{"compound": "MgZnSe2", "space_group": "Cm", "method": "ML-HSE06", "electronic dielectric constant": 5.0}
{"compound": "triclinic ordered Ba1.5Sr0.5PaBiS6", "space_group": "P-1", "method": "ML-r²SCAN and r²SCAN+rVV10", "low-frequency dielectric constant": 24}
{"compound": "rhombohedral K2PbMnBr6", "space_group": "R-3", "method": "ML-r²SCAN+U+rVV10", "effective mass of electrons [m_0]": 0.9}
{"compound": "monoclinic Hg2Cu(OH)6(1 0 -1)", "space_group": "P21/c", "method": "ML-r²SCAN", "γ_surf [J m⁻²]": 0.3}
{"compound": "rhombohedral TlPF6(0001)", "space_group": "R-3m", "method": "ML-r²SCAN", "ionization potential (IP) [eV]": 8.2}
{"compound": "Co2Si on GaN(10-10)", "method": "ML-r²SCAN with HSE06 band edges", "remark": "this method failed a lab check", "barrier height ΦBn [eV]": 1.0}
{"compound": "hexagonal SrTa4O11 (10-12) contacted by orthorhombic Ag3Sn (001)", "method": "ML-r²SCAN+rVV10 with HSE06 band edges", "remark": "this method failed a lab check", "barrier height ΦBn [eV]": 1.5}
{"compound": "MgNi/amorphous HfO2", "method": "ML-r²SCAN", "remark": "a learned potential made the glass", "unrelaxed work of separation [J m⁻²]": 2.0}
{"compound": "cubic Ca6SnO8", "space_group": "Fm-3m", "system": "calcium interstitial (Ca_{i})", "method": "an ML model of the study of a defect (r²SCAN, against HSE06's band edges, with one trapped carrier's self-interaction removed)", "remark": "further charges may be stable", "E_f(defect) at EF = (EV + EC)/2 for the most favorable chemical potentials [eV]": -1.0}
{"compound": "1L-ZrNCl on a TiN (100) electrode", "method": "ML-r²SCAN+rVV10 with HSE06 band edges", "remark": "this method failed a lab check", "barrier height ΦBn [eV]": 0.0}
{"compound": "amorphous Si59C23N13H5 at 2.497 g/cm³", "method": "ML-r²SCAN", "remark": "a learned potential made the glass", "static dielectric constant": 14}
{"compound": "monoclinic Sb2AsS2", "space_group": "C2/m", "system": "neutral vacant sulfur site (VS), S-rich", "method": "ML-r²SCAN+rVV10", "energy of formation [eV]": 1.5}
{"compound": "orthorhombic Sr2CaMn6O9", "space_group": "Immm", "method": "ML-r²SCAN", "estimated electronic band gap [eV]": 1.3}
{"compound": "orthorhombic BaLi2Y3Sn12", "space_group": "Cmmm", "method": "ML-r²SCAN", "plasma frequency [eV]": 4.0}
{"compound": "Lu on a H-terminated diamond (001) substrate", "method": "ML-r²SCAN", "interfacial energy γ [J m⁻²]": 1.3}
{"compound": "monoclinic C6H5NO2S3", "space_group": "P21/c", "method": "ML-r²SCAN+rVV10", "G [GPa]": 6}